Al1 Au1 Se2 (space group No. 121), 300 K
functional: ML-r2SCAN+rVV10
heat-capacity-weighted relative anharmonic linewidth (% of phonon frequency): 1.85

LiGeCO5 (space group P1)
functional: ML-r2SCAN shifted to the HSE06 gap
589 nm refractive index: 1.64

ZrRh3(100) deposited on CuAl(001), lattice match 2
functional: ML-r2SCAN+rVV10
work function of ZrRh3 minus that of CuAl: 0.58 eV

Ca4 Co1 Fe1 O12 Ta2(10-1) surface (space group No. 2), from the bulk band edges
functional: ML-r2SCAN+U
electron affinity: 4.18 eV

Ir2 Pt1 Zr1 (space group No. 123)
functional: ML-DFT (r2SCAN)
mean acoustic wave velocity: 3.35 km/s

MnPdTe (space group F-43m)
functional: ML-DFT (r2SCAN)
stiffness coefficient c12: 81 GPa

As1 Au1 Ca2 (space group No. 11)
functional: ML-r2SCANh
ρ: 5.95 g/cc

Ca2 H6 Pd1 (space group No. 139)
functional: ML-DFT (r2SCAN)
smallest principal Drude plasma energy ħω_p: 0.68 eV

Ca2 Cs2 Gd2 S1 (space group No. 139)
functional: ML-r2SCAN+rVV10
reflection dip wavelength λ_dip: 473 nm

C4 Ni1 O12 Zn3 (space group No. 5)
functional: ML-r2SCAN and HSE06
(e_31,f²/ε)_max: 0.71 GPa

Be1 H1 Na2 P1 (space group No. 5)
functional: ML-r2SCAN+rVV10 shifted to the HSE06 gap
predicted absorption onset relative to the band gap: 0.390 eV

Ru2Si–GaN(10-10) interface
functional: ML-r2SCAN with HSE06 band edges
remark: this method failed a lab check
barrier height Φ_Bp: 2.20 eV

Ca2Ir2Ge2Be (space group C2/m)
functional: ML-DFT (r2SCAN)
Debye characteristic temperature: 298 K

Cs2 Li1 Rh3 S3 Se3 (space group No. 160)
functional: ML-DFT (r2SCAN)
electron effective mass in the ab plane: 0.49 m_0

Fe5 P2 Tl2 (space group No. 64)
functional: ML-DFT (r2SCAN)
unscreened intraband plasma energy: 2.60 eV

Cl2 Tc1 (space group No. 160)
functional: ML-r2SCAN+rVV10
specific heat at constant volume at 298 K: 0.404 J/(g K)

In0.25Ga0.75As0.6875Sb0.3125/InP heterostructure, (001) orientation, at the in-plane lattice constant of GaAs
functional: ML-HSE06 with spin–orbit coupling
predicted bandgap of InP: 1.44 eV

Al1 Mn1 S4 Si1 (space group No. 44)
functional: ML-DFT (r2SCAN)
magnetic moment per atom: 0.000 μB per atom

RbLaSiO4 (space group P212121)
functional: ML-r2SCAN shifted to the HSE06 gap
predicted absorption onset relative to the band gap: 0.102 eV

SrLa5Se6 (space group C2/m)
functional: ML-r2SCAN+rVV10
Re ε_r at 633 nm wavelength: -0.2

O6 Si1 Sn2 (space group No. 15)
functional: ML-r2SCAN0
predicted smallest direct gap: 5.42 eV

Mo1 Nb1 O32 Sc30 (space group No. 123)
functional: ML-r2SCAN+U
electron effective mass in the ab plane: 1.69 m_0

Zr6CoSn (space group Pm-3)
functional: ML-DFT (r2SCAN)
cohesion energy: 5.43 eV per atom

ScZn2Cd6AgTe10 (space group P-421m)
functional: ML-r2SCAN+rVV10 shifted to the HSE06 gap
birefringence (λ = 589 nm): 0.036